Estimates for ideal, clean interfaces

At the ML-estimated r2SCAN+rVV10 level, ZrH2(101) on a Na2Te(110) substrate (remark: this method failed a lab check: work of separation) shows an ideal work of separation (W_sep) of 0.6 J/m2.
At the ML-estimated r2SCAN+rVV10 level, ZrGe2(010) on a Cu3Al(021) substrate shows an ideal work of separation (W_sep) of 2.6 J/m2.
According to ML-estimated r2SCAN+rVV10, WSi2(001) on a CsH(100) substrate (remark: this method failed a lab check: work of separation) has an ideal work of separation (W_sep) of 0.5 J/m2.
At the ML-estimated r2SCAN+rVV10 level, MnPd(110) on a V2O5(001) substrate (remark: this method failed a lab check: work of separation) shows an ideal work of separation (W_sep) of 1.9 J/m2.
According to ML-estimated r2SCAN+rVV10, TiGe2(010) on an Al4CO4(110) substrate (remark: this method failed a lab check: work of separation) has an ideal work of separation (W_sep) of 1 J/m2.
According to ML-estimated r2SCAN+rVV10, TaO2(100) on a V3B4(001) substrate has an ideal work of separation (W_sep) of 3.3 J/m2.
According to ML-estimated r2SCAN+rVV10, Al(100) on a Ta2Si(211) substrate has an ideal work of separation (W_sep) of 3.3 J/m2.
At the ML-estimated r2SCAN+rVV10 level, bcc W(110) on a Lu2WO6(001) substrate (remark: this method failed a lab check: work of separation) shows an ideal work of separation (W_sep) of 2.5 J/m2.
According to ML-estimated r2SCAN+rVV10, SiC(110) [F-43m] on a CdZnTe2(100) [zincblende (110)] substrate has an ideal work of separation (W_sep) of 1.3 J/m2.
At the ML-estimated r2SCAN+rVV10 level, Cu6Sn5(100) on a Ca(100) substrate shows an ideal work of separation (W_sep) of 1.8 J/m2.
At the ML-estimated r2SCAN+rVV10 level, I4/mcm Mo2B(101) on I4/mmm Bi2O2Te(112) (remark: this method failed a lab check: work of separation) shows an ideal work of separation (W_sep) of 2.5 J/m2.
According to ML-estimated r2SCAN+rVV10, Fm-3m ZrC(100) on P63/mmc CuS(0001) has an ideal work of separation (W_sep) of 2 J/m2.